Ta24Mn5Au3 (C222) was studied in ML-r²SCAN, where its shear modulus equals 89 GPa. W4Te11SeO48 (P-1) was studied in ML-HSE, where its electronic permittivity equals 4.44. Within ML-r²SCAN, Zr4Sn3PbO12 (No. 187) is found to have a static dielectric constant of 35.0. Within ML-r²SCAN+rVV10 with HSE06 band edges, the Bi (01-12)–1L InSe interface (remark: this method failed a lab check) is found to have an electron barrier of 0.22 eV. Within ML-r²SCAN, the (011) surface of Sc2Pd (Pnma) is found to have a work function of 3.19 eV. Within ML-r²SCAN with HSE06 band edges, an arsenic vacancy defect in ordered GaAs0.75P0.25 (No. 121) (remark: further charges may be stable) is found to have a transition level above valence band (0/-1) of 0.92 eV. Within ML-r²SCAN with HSE06 band edges, Nb3Pt/CdZnTe2 (001) (remark: this method failed a lab check) is found to have an electron barrier of 0.85 eV. AlInGaN3 (No. 148) was studied in ML-r²SCAN, where its mean electron effective mass equals 0.217 m_e.